Si(SO<sub>4</sub>)<sub>2</sub> (C2/c), at 300 kelvin by ML-r2SCAN+rVV10 → κ<sub>lat</sub> without phonon-isotope scattering 3.8 W m-1 K-1
YMn7Co16Al8 (#107) by ML-r2SCAN → incompressibility 173 GPa
BiSc<sub>4</sub>Te<sub>3</sub> (I4/mmm) by ML-HSE06 → estimated E<sub>g</sub> 0.00 eV
CsBeAs (P-1), (1 0 0) surface plane by ML-r2SCAN+rVV10 → γ<sub>surf</sub> 0.25 J/m^2
P-Co-Ta-Nb glass (18 at.% Co, 15 at.% Ta and 6 at.% Nb, balance P) by ML-r2SCAN (remark: a learned potential made the glass) → density (d) 7.16 g/cm³
Ba2Cu2Hg2S5 (C2/m) by ML-r2SCAN → ε<sub>∞</sub> 6.92
Na<sub>2</sub>MgIn<sub>2</sub>CS<sub>5</sub> (P-62c) by ML-r2SCAN → ion-clamped dielectric constant (r²SCAN) 5.63
WPd3Zr12 (P4/mmm) by ML-r2SCAN → estimated E<sub>g</sub> 0.00 eV